Surrogate-model predictions for known or invented materials

[an ML model of a dielectric-dependent hybrid + SOC] LaGaₓIn₁₋ₓO₃ (x = 0.75)/CaHfO₃ heterojunction, (001) orientation, at the in-plane lattice constant of SrSn₀.₂₅Ti₀.₇₅O₃ (remark: this method failed a lab check): band offset CBM(CaHfO₃) − CBM(LaGa₀.₇₅In₀.₂₅O₃) = 0.82 eV
[an ML model of a dielectric-dependent hybrid + SOC] β-(InₓGa₁₋ₓ)₂O₃ (x = 0.125)/β-AlGaO₃ heterojunction, (010) orientation, at the in-plane lattice constant of β-Al₀.₅In₀.₂₅Ga₁.₂₅O₃ (remark: this method failed a lab check): band offset CBM(β-AlGaO₃) − CBM(β-In₀.₂₅Ga₁.₇₅O₃) = 1.28 eV
[an ML model of a dielectric-dependent hybrid + SOC] BaSnO₃/YInO₃ heterojunction, (001) orientation, at the in-plane lattice constant of LaScO₃ (remark: this method failed a lab check): band offset CBM(YInO₃) − CBM(BaSnO₃) = 2.04 eV
[an ML model of a dielectric-dependent hybrid + SOC] NaSbO3/K0.5Na0.5SbO3 on Ba0.5Pb0.5Sn0.5Ti0.5O3(001) (remark: this method failed a lab check): band offset CBM(K₀.₅Na₀.₅SbO₃) − CBM(NaSbO₃) = -0.75 eV
[an ML model of a dielectric-dependent hybrid + SOC] NaSbO₃/KTaO₃ heterojunction, (001) orientation, at the in-plane lattice constant of Sr₀.₅Pb₀.₅SnO₃ (remark: this method failed a lab check): band offset CBM(KTaO₃) − CBM(NaSbO₃) = 1.34 eV
[an ML model of a dielectric-dependent hybrid + SOC] β-Al₁.₂₅In₀.₂₅Ga₀.₅O₃/β-(AlₓGa₁₋ₓ)₂O₃ (x = 0.625) heterojunction, (010) orientation, at the in-plane lattice constant of β-Al₀.₇₅Ga₁.₂₅O₃ (remark: this method failed a lab check): band offset CBM(β-Al₁.₂₅Ga₀.₇₅O₃) − CBM(β-Al₁.₂₅In₀.₂₅Ga₀.₅O₃) = 0.63 eV
[an ML model of a dielectric-dependent hybrid + SOC] BiAl₀.₅Sc₀.₅O₃–KTa₀.₂₅Nb₀.₇₅O₃ heterointerface, (001) orientation, at the in-plane lattice constant of SrTiO₃ (remark: this method failed a lab check): band offset CBM(KTa₀.₂₅Nb₀.₇₅O₃) − CBM(BiAl₀.₅Sc₀.₅O₃) = -0.91 eV
[an ML model of a dielectric-dependent hybrid + SOC] KTaO₃/BaZrO₃ heterojunction, (001) orientation, at the in-plane lattice constant of PbHfO₃ (remark: this method failed a lab check): band offset CBM(BaZrO₃) − CBM(KTaO₃) = 1.39 eV
[an ML model of a dielectric-dependent hybrid + SOC] CaSnO₃/BiLuO₃ heterojunction, (001) orientation, at the in-plane lattice constant of NdAlO₃ (remark: this method failed a lab check): band offset CBM(BiLuO₃) − CBM(CaSnO₃) = 0.25 eV
[an ML model of a dielectric-dependent hybrid + SOC] SrSnO₃/BaₓPb₁₋ₓSnO₃ (x = 0.5) heterojunction, (001) orientation, at the in-plane lattice constant of NdScO₃ (remark: this method failed a lab check): band offset CBM(Ba₀.₅Pb₀.₅SnO₃) − CBM(SrSnO₃) = -0.56 eV
[an ML model of a dielectric-dependent hybrid + SOC] LaGaₓSc₁₋ₓO₃ (x = 0.75)/AgNbO₃ heterojunction, (001) orientation, at the in-plane lattice constant of AgNbO₃ (remark: this method failed a lab check): band offset CBM(AgNbO₃) − CBM(LaGa₀.₇₅Sc₀.₂₅O₃) = -3.39 eV
[an ML model of a dielectric-dependent hybrid + SOC] CaSnO₃/AgTaₓNb₁₋ₓO₃ (x = 0.5) heterojunction, (001) orientation, at the in-plane lattice constant of SrZr₀.₇₅Ge₀.₂₅O₃ (remark: this method failed a lab check): band offset CBM(AgTa₀.₅Nb₀.₅O₃) − CBM(CaSnO₃) = -0.58 eV
[an ML model of a dielectric-dependent hybrid + SOC] β-Al0.5In0.25Ga1.25O3/β-Al0.5Ga1.5O3 on β-Al1.25Ga0.75O3(001) (remark: this method failed a lab check): band offset CBM(β-Al₀.₅Ga₁.₅O₃) − CBM(β-Al₀.₅In₀.₂₅Ga₁.₂₅O₃) = 0.30 eV
[an ML model of a dielectric-dependent hybrid + SOC] CaₓPb₁₋ₓTiO₃ (x = 0.5)/LaAlO₃ heterojunction, (001) orientation, at the in-plane lattice constant of NdScO₃ (remark: this method failed a lab check): band offset CBM(LaAlO₃) − CBM(Ca₀.₅Pb₀.₅TiO₃) = 1.72 eV
[an ML model of a dielectric-dependent hybrid + SOC] CaZrₓTi₁₋ₓO₃ (x = 0.75)/BaₓCa₁₋ₓTiO₃ (x = 0.5) heterojunction, (001) orientation, at the in-plane lattice constant of LaAl₀.₇₅In₀.₂₅O₃ (remark: this method failed a lab check): band offset CBM(Ba₀.₅Ca₀.₅TiO₃) − CBM(CaZr₀.₇₅Ti₀.₂₅O₃) = -1.12 eV
[an ML model of a dielectric-dependent hybrid + SOC] LaScO₃/CaₓPb₁₋ₓHfO₃ (x = 0.5) heterojunction, (001) orientation, at the in-plane lattice constant of KTaO₃ (remark: this method failed a lab check): band offset CBM(Ca₀.₅Pb₀.₅HfO₃) − CBM(LaScO₃) = -0.90 eV
[an ML model of a dielectric-dependent hybrid + SOC] BiScO3/Ba0.5Sr0.5TiO3 on KTaO3(001) (remark: this method failed a lab check): band offset CBM(Ba₀.₅Sr₀.₅TiO₃) − CBM(BiScO₃) = -0.86 eV
[an ML model of a dielectric-dependent hybrid + SOC] β-Al0.75In0.25GaO3/β-Al1.25In0.25Ga0.5O3 on β-Ga2O3(010) (remark: this method failed a lab check): band offset CBM(β-Al₁.₂₅In₀.₂₅Ga₀.₅O₃) − CBM(β-Al₀.₇₅In₀.₂₅GaO₃) = 0.23 eV
[an ML model of a dielectric-dependent hybrid + SOC] LaₓY₁₋ₓAlO₃ (x = 0.5)/YScO₃ heterojunction, (001) orientation, at the in-plane lattice constant of SrTiO₃ (remark: this method failed a lab check): band offset CBM(YScO₃) − CBM(La₀.₅Y₀.₅AlO₃) = 0.19 eV
[an ML model of a dielectric-dependent hybrid + SOC] β-AlIn0.5Ga0.5O3/β-Al1.5In0.25Ga0.25O3 on β-Al0.25In0.25Ga1.5O3(001) (remark: this method failed a lab check): band offset CBM(β-Al₁.₅In₀.₂₅Ga₀.₂₅O₃) − CBM(β-AlIn₀.₅Ga₀.₅O₃) = 0.68 eV
[an ML model of a dielectric-dependent hybrid + SOC] BaₓSr₁₋ₓHfO₃ (x = 0.5)/Ba₀.₅Sr₀.₅Zr₀.₇₅Sn₀.₂₅O₃ heterojunction, (001) orientation, at the in-plane lattice constant of BiSc₀.₇₅Lu₀.₂₅O₃ (remark: this method failed a lab check): band offset CBM(Ba₀.₅Sr₀.₅Zr₀.₇₅Sn₀.₂₅O₃) − CBM(Ba₀.₅Sr₀.₅HfO₃) = -0.04 eV
[an ML model of a dielectric-dependent hybrid + SOC] β-Al₁.₅In₀.₂₅Ga₀.₂₅O₃/β-AlInₓGa₁₋ₓO₃ (x = 0.25) heterojunction, (001) orientation, at the in-plane lattice constant of β-Ga₂O₃ (remark: this method failed a lab check): band offset CBM(β-AlIn₀.₂₅Ga₀.₇₅O₃) − CBM(β-Al₁.₅In₀.₂₅Ga₀.₂₅O₃) = -0.33 eV
[an ML model of a dielectric-dependent hybrid + SOC] β-(AlₓIn₁₋ₓ)₂O₃ (x = 0.75)/β-(AlₓGa₁₋ₓ)₂O₃ (x = 0.75) heterojunction, (001) orientation, at the in-plane lattice constant of β-Al₀.₅Ga₁.₅O₃ (remark: this method failed a lab check): band offset CBM(β-Al₁.₅Ga₀.₅O₃) − CBM(β-Al₁.₅In₀.₅O₃) = 0.51 eV
[an ML model of a dielectric-dependent hybrid + SOC] β-AlGaO₃/β-(AlₓIn₁₋ₓ)₂O₃ (x = 0.75) heterojunction, (−201) orientation, at the in-plane lattice constant of β-Ga₂O₃ (remark: this method failed a lab check): band offset CBM(β-Al₁.₅In₀.₅O₃) − CBM(β-AlGaO₃) = 0.17 eV
[an ML model of a dielectric-dependent hybrid + SOC] LaInO₃/PbZrₓSn₁₋ₓO₃ (x = 0.5) heterojunction, (001) orientation, at the in-plane lattice constant of Sr₀.₅Pb₀.₅HfO₃ (remark: this method failed a lab check): band offset CBM(PbZr₀.₅Sn₀.₅O₃) − CBM(LaInO₃) = -0.91 eV
[an ML model of a dielectric-dependent hybrid + SOC] KₓNa₁₋ₓNbO₃ (x = 0.5)/KTaₓSb₁₋ₓO₃ (x = 0.5) heterojunction, (001) orientation, at the in-plane lattice constant of Ca₀.₅Pb₀.₅TiO₃ (remark: this method failed a lab check): band offset CBM(KTa₀.₅Sb₀.₅O₃) − CBM(K₀.₅Na₀.₅NbO₃) = 1.84 eV
[an ML model of a dielectric-dependent hybrid + SOC] KTaO₃/LaAlₓSc₁₋ₓO₃ (x = 0.5) heterojunction, (001) orientation, at the in-plane lattice constant of K₀.₅Na₀.₅Ta₀.₇₅Nb₀.₂₅O₃ (remark: this method failed a lab check): band offset CBM(LaAl₀.₅Sc₀.₅O₃) − CBM(KTaO₃) = 2.71 eV
[an ML model of a dielectric-dependent hybrid + SOC] K0.5Ag0.5NbO3/PbZrO3 on PbTiO3(001) (remark: this method failed a lab check): band offset CBM(PbZrO₃) − CBM(K₀.₅Ag₀.₅NbO₃) = 1.18 eV
[an ML model of a dielectric-dependent hybrid + SOC] SrZrₓGe₁₋ₓO₃ (x = 0.75)/LaAlO₃ heterojunction, (001) orientation, at the in-plane lattice constant of SrTiO₃ (remark: this method failed a lab check): band offset CBM(LaAlO₃) − CBM(SrZr₀.₇₅Ge₀.₂₅O₃) = -0.36 eV
[an ML model of a dielectric-dependent hybrid + SOC] β-(AlₓGa₁₋ₓ)₂O₃ (x = 0.375)/β-Al₀.₅In₀.₂₅Ga₁.₂₅O₃ heterojunction, (−201) orientation, at the in-plane lattice constant of β-Ga₂O₃ (remark: this method failed a lab check): band offset CBM(β-Al₀.₅In₀.₂₅Ga₁.₂₅O₃) − CBM(β-Al₀.₇₅Ga₁.₂₅O₃) = -0.30 eV
[an ML model of a dielectric-dependent hybrid + SOC] KNbO₃/SrTiₓGe₁₋ₓO₃ (x = 0.75) heterojunction, (001) orientation, at the in-plane lattice constant of NaTa₀.₂₅Nb₀.₇₅O₃ (remark: this method failed a lab check): band offset CBM(SrTi₀.₇₅Ge₀.₂₅O₃) − CBM(KNbO₃) = 0.91 eV
[an ML model of a dielectric-dependent hybrid + SOC] KTaO3/Ba0.5Sr0.5Hf0.75Ti0.25O3 on LaAl0.75Sc0.25O3(001) (remark: this method failed a lab check): band offset CBM(Ba₀.₅Sr₀.₅Hf₀.₇₅Ti₀.₂₅O₃) − CBM(KTaO₃) = 0.90 eV